Machine-learning estimates, not calculations

Calculations on R-3m PdCoO2(01-15) on Imm2 Cu2GeTe3(010) with ML-predicted r2SCAN+rVV10 yield a work of separation of 1.5 J/m2.
Calculations on Pnma Ni2Si(100)/Fm-3m RbCl(100) with ML-predicted r2SCAN+rVV10 (remark: this method failed a lab check: work of separation) yield a work of separation of 0.6 J/m2.
With ML-predicted r2SCAN+rVV10, we obtain for P6_3/mmc WB2(0001)/I4/mcm Zr2Si(101) a work of separation of 4.2 J/m2.
Calculations on P63/mmc C(0001) on P6/mmm TaB2(10-11) with ML-predicted r2SCAN+rVV10 yield a work of separation of 0.3 J/m2.
Calculations on Fm-3m LuS(100)/P6_3/mmc V2GaC(0001) with ML-predicted r2SCAN+rVV10 yield a work of separation of 2.5 J/m2.
With ML-predicted r2SCAN+rVV10, we obtain for Fm-3m HfC(100)/F-43m ErAuSn(110) (remark: this method failed a lab check: work of separation) a work of separation of 2 J/m2.
With ML-predicted r2SCAN+rVV10, we obtain for Pm-3m RbAu(110)/P-43m Cu3TaTe4(110) a work of separation of 1 J/m2.
With ML-predicted r2SCAN+rVV10, we obtain for P6_3/mmc Os(10-11)/Fm-3m Co2FeSi(100) a work of separation of 5.4 J/m2.
With ML-predicted r2SCAN+rVV10, we obtain for P-3m1 Sc2C(0001)/I4_1/amd ZrSiO4(100) (remark: this method failed a lab check: work of separation) a work of separation of 2.1 J/m2.
With ML-predicted r2SCAN+rVV10, we obtain for Fm-3m Ag(100)/Fd-3m LuRh2(110) a work of separation of 2.6 J/m2.
With ML-predicted r2SCAN+rVV10, we obtain for Pm-3m UO3(100) on I-42d AgAlS2(101) a work of separation of 1 J/m2.
Calculations on Fm-3m Al(100)/Pm-3m YPt3(100) with ML-predicted r2SCAN+rVV10 yield a work of separation of 5.5 J/m2.
Calculations on P63/mcm Zr5Si3(10-10) on P-3m1 Tm2O2S(0001) with ML-predicted r2SCAN+rVV10 (remark: this method failed a lab check: work of separation) yield a work of separation of 2.4 J/m2.
Calculations on P6/mmm LaGa2(10-12)/Fd-3m TiW(110) [bcc (110)] with ML-predicted r2SCAN+rVV10 yield a work of separation of 2.8 J/m2.
With ML-predicted r2SCAN+rVV10, we obtain for P6/mmm NbAu2(10-10) on R-3m PdCoO2(0001) a work of separation of 5.5 J/m2.
Calculations on Pnnm NiSb2(101) on Fd-3m LuIr2(111) with ML-predicted r2SCAN+rVV10 yield a work of separation of 2.5 J/m2.